According to ML-r2SCAN+rVV10 with HSE06 band edges, a Cu3Au(111)/Sc2Si2O7(110) stack has an electron barrier height of 2.09 eV.

At the ML-r2SCAN+rVV10 with HSE06 band edges level, a Zn(0001)/diamond-type C(111) stack shows an electron barrier height of 3.74 eV.

According to ML-r2SCAN+rVV10 with HSE06 band edges, an Ag(111)/CaTiO3(001) stack has an electron barrier height of 0.37 eV.

At the ML-r2SCAN+rVV10 with HSE06 band edges level, a Rh(001)/LaPO4(001) stack shows an electron barrier height of 3.69 eV.

At the ML-r2SCAN+rVV10 with HSE06 band edges level, RuAl(110) on SnO2(110) (rutile structure) shows an electron barrier height of -0.24 eV.

According to ML-r2SCAN+rVV10 with HSE06 band edges, a Bi(0001)/BaWO4(101) stack has an electron barrier height of 3.30 eV.

At the ML-r2SCAN+rVV10 with HSE06 band edges level, a Ni(111)/Ta2O5(100) stack shows an electron barrier height of 0.95 eV.

According to ML-r2SCAN+rVV10 with HSE06 band edges, Al(111) on CaCO3(10−14) (calcite structure) has an electron barrier height of 2.77 eV.

At the ML-r2SCAN+rVV10 with HSE06 band edges level, Ir(111) on TiO2-ended SrTiO3(001) (cubic perovskite structure) shows an electron barrier height of 0.64 eV.

According to ML-r2SCAN+rVV10 with HSE06 band edges, a Pd(001)/LiCl(110) stack has an electron barrier height of 4.14 eV.

At the ML-r2SCAN+rVV10 with HSE06 band edges level, a TiN(001)/MgWO4(010) stack shows an electron barrier height of 0.25 eV.

At the ML-r2SCAN+rVV10 with HSE06 band edges level, Cr(110) on SrO(001) (rock salt structure) shows an electron barrier height of 1.60 eV.